Machine-learned estimates follow: all values approximate what the named method would give, and none is a calculation or measurement. Some random noise has been added.

Note on the In(101)/rock salt-type VC(001) interface with C at a coverage of 0.94 ML (remark: this method has passed no lab check, and failed one on pairs that react): relaxed adhesion energy (work per area to split the interface, minimized over which surface keeps the impurity) with ML-predicted r2SCAN+rVV10 is about 0.9 J/m².
For a dopant-vacancy complex of composition C2MgV in Ge, we find the ML-predicted HSE06 full dissociation energy (cost of separating the cluster into a vacancy and individual dopants, all neutral) to be 2.30 eV.
Q: What is the ML-predicted HSE06 neutral-pair binding energy for Cu occupying one Sn site and the C-on-O substitution on neighbouring sites in litharge-type SnO? A: 1.0 eV.
At the ML-predicted HSE06 level, the interstitial trapping energy for an extra Zn atom between lattice sites attached to a vacancy decorated with one Sn on adjacent substitutional sites in germanium (remark: all defects neutral) is about 3.7 eV.
Going by ML-predicted HSE06, the cluster binding energy (isolated neutral vacancy and dopants minus the neutral cluster) for a vacancy decorated with three Sb and one N on adjacent substitutional sites in Ge (Fd-3m) should be about 6.5 eV.
Our ML-predicted r2SCAN estimate of the interfacial segregation energy (energy at the preferred interface site, taking the semiconductor interior as zero) for a single Ag interstitial at the junction of Hf5Ge3 (Mn5Si3 type) and Si(110) (remark: an idealized interface) is -2.8 eV.
We consider the Ru interstitial trapped by the B4V complex in germanium (remark: all defects neutral), for which the ML-predicted HSE06 stepwise interstitial binding energy is about 3.8 eV.
ML-predicted HSE06 | Bi at a site normally held by O as a nearest neighbour of Mo on the Zn sublattice in ZnO | pair binding energy (energy of the isolated neutral defects minus that of the neutral pair) | 2.20 eV
Estimated interfacial work of separation for Ag(111) in contact with Ti-ended Ti5Si3(10-11) (Mn5Si3 structure) across an interface containing B at 7.4 atoms per nm² (remark: this method has passed no lab check, and failed one on pairs that react) (ML-predicted r2SCAN+rVV10): about 1.82 J/m².
The short answer is that the ML-predicted r2SCAN interfacial work of separation (both surfaces relaxed, impurity retained by the one that binds it more strongly) for HfO2(110) (polar orthorhombic hafnia structure) coated with TiAl(101), with a sheet density of 4.8e14 Ti atoms per cm² at the boundary (remark: not checked against measurements) is about 2.26 J/m².
Our ML-predicted r2SCAN estimate of the relaxed separation work for an interface holding C impurities at 4.0e14 cm⁻² between Ag(001) and rutile-type MgF2(110) (remark: not checked against measurements) is 0.00 J/m².
The entry for the first-neighbour pair formed by substitutional Bi on the Ge site and the V_Si defect in SiGe (remark: all defects neutral) records the ML-predicted HSE06 defect-pair binding energy as 2.13 eV.
In the ML-predicted HSE06 description of the Cu interstitial in the first coordination shell of W on the In sublattice in In2O3 (remark: all defects neutral), the defect-pair binding energy is about -0.9 eV.
Method: ML-predicted HSE06; property: association energy (energy released on pairing, with all species neutral); structure: the Cl_O substitutional defect immediately neighbouring Li occupying one Be site in BeO; value: 6.9 eV.
